Estimates for ideal, clean interfaces

formula  theory  remark  work of separation [J/m²]
PtCoO2 (01-12) (R-3m)/Co2MnSi (111) (Fm-3m) stack  ML-r2SCAN+rVV10  -  3.13
Li (110) (Im-3m)/NiB (010) (Cmcm) stack  ML-r2SCAN+rVV10  -  2.4
Pm-3m FeRh(100) on P-3m1 MgAl2C2(0001)  ML-r2SCAN+rVV10  this method failed a lab check: work of separation  2.84
TaSi2 (10-11) (P6422)/Sc3InN (110) (Pm-3m) stack  ML-r2SCAN+rVV10  -  2.71
SrPd2 (100) (Fd-3m)/Ir (110) (Fm-3m) stack  ML-r2SCAN+rVV10  -  3.41
Bi2O2Se (103) (I4/mmm)/Rb2Se (110) (Fm-3m) stack  ML-r2SCAN+rVV10  -  0.56
YSi (111) (Cmcm)/CeO2 (111) (Fm-3m) stack  ML-r2SCAN+rVV10  this method failed a lab check: work of separation  2.01
Si3Ge (112) (P-4m2) [diamond structure (110)]/SrN2O6 (110) (Pa-3) stack  ML-r2SCAN+rVV10  -  1.01